Output of a DFT surrogate (not simulated directly):

melt-quenched amorphous Zn0.72Ga0.22W0.06O1.23 / ML-r2SCAN meta-GGA (remark: a learned potential made the glass) / static dielectric constant: 13.2
amorphous Al36Hf25Nb23Ti16 oxide / ML-r2SCAN meta-GGA (remark: a learned potential made the glass) / static dielectric constant: 17.0
melt-quenched amorphous Si0.59Hf0.41O2 / ML-r2SCAN meta-GGA (remark: a learned potential made the glass) / static dielectric constant: 7.7
melt-quenched amorphous Si0.49N0.11O0.09H0.31 (mass density 1.978 g cm⁻³) / ML-r2SCAN meta-GGA (remark: a learned potential made the glass) / static dielectric constant: 8.0
melt-quenched amorphous LaSiOxNy (La:Si = 91:9, O:N = 80:20) / ML-r2SCAN meta-GGA (remark: a learned potential made the glass) / static dielectric constant: 26.9
melt-quenched amorphous Ge0.31Te0.43Se0.26 / ML-r2SCAN meta-GGA (remark: a learned potential made the glass) / static dielectric constant: 17.6
melt-quenched amorphous Hf0.65Al0.26Zr0.09O1.87 / ML-r2SCAN meta-GGA (remark: a learned potential made the glass) / static dielectric constant: 17.2
melt-quenched amorphous La0.41Pb0.36Si0.23O1.435 / ML-r2SCAN meta-GGA (remark: a learned potential made the glass) / static dielectric constant: 18.6
melt-quenched amorphous Fe0.45Ge0.24Se0.31 / ML-r2SCAN meta-GGA (remark: a learned potential made the glass) / static dielectric constant: 16.9
melt-quenched amorphous Ga0.36Ge0.21Si0.18Se0.25 / ML-r2SCAN meta-GGA (remark: a learned potential made the glass) / static dielectric constant: 16.8
melt-quenched amorphous In0.43Al0.31Ge0.26O1.63 / ML-r2SCAN meta-GGA (remark: a learned potential made the glass) / static dielectric constant: 11.6
melt-quenched amorphous In0.57Si0.21Ga0.13Al0.09O1.605 / ML-r2SCAN meta-GGA (remark: a learned potential made the glass) / static dielectric constant: 11.9